Machine-learning estimates, not calculations

According to surrogate r2SCAN meta-GGA, migration of the Cd interstitial in wurtzite gallium nitride (charge state +2) has a migration barrier of 0.95 eV. According to ML-HSE06 hybrid DFT, a Ni interstitial defect paired with a Mn interstitial defect in CuAu-I ordered In$_{0.5}$Ga$_{0.5}$As in P-4m2, tetragonal (long-range-ordered alloy) has a pairing energy for neutral pair from neutral constituents (energy released on pairing) of 0.34 eV. According to ML-HSE06 hybrid DFT, a Ti-for-Al substitution paired with an As-for-N substitution in w-aluminum nitride has a pairing energy for neutral pair from neutral constituents (energy released on pairing) of 0.49 eV. According to ML-predicted HSE06 hybrid DFT, an In-for-Sn substitution paired with an Ag-for-Sn substitution in tetragonal rutile tin dioxide (remark: shallow levels aren't counted) has a (4-/3-) defect level above the top of the valence band of 2.55 eV.